Q: What does ML-r2SCAN+U give for Ni2PdF6 (space group No. 4)?
A: The formation energy is -1.97 eV atom⁻¹.

Task: estimate the ML-r2SCAN result for Sr5IrAu2 (space group No. 47).
Answer: formation energy -0.49 eV atom⁻¹

Q: What does ML-r2SCAN give for Rh6Au4Pd3Cu11 (space group No. 99)?
A: The formation energy is -0.01 eV atom⁻¹.

Q: What does ML-r2SCAN give for Zr2Ti2SiGeRh6 (space group No. 129)?
A: The formation energy is -0.94 eV atom⁻¹.

Q: What does ML-r2SCAN+U give for Bi7Ni3GaSiO24 (space group No. 13)?
A: The formation energy is -1.27 eV atom⁻¹.

Task: estimate the ML-r2SCAN result for KAc4Si2BiO12 (space group No. 2).
Answer: formation energy -3.16 eV atom⁻¹

Task: estimate the ML-r2SCAN result for BaY4Lu6Ni3Te19 (space group P31c).
Answer: formation energy -1.34 eV atom⁻¹

Task: estimate the ML-r2SCAN result for La2MnSi (space group No. 38).
Answer: formation energy -0.40 eV atom⁻¹